Estimates, from a fitted model

# ML-estimated fundamental band gap [electronvolts]; ML-estimated rigidity [GPa]; ML-estimated Debye temperature Θ_D [kelvin]
NaHoCd9Hg3S14: 2.0, 16.4, 200
Gd3GaS6: 2.8, 32.2, 279
K2VBr3O11: 2.9, 12.1, 245
Rh2Se3: 0.53, 56, 302
RbSnICl2: 2.4, 8.1, 140
Yb2Ca6Ti4O17: 3.6, 84, 570
Ba2ZnI2O2: 4.3, 15.7, 172
Pbam KSnAs0.8Sb0.2S5: 2.2, 11.1, 208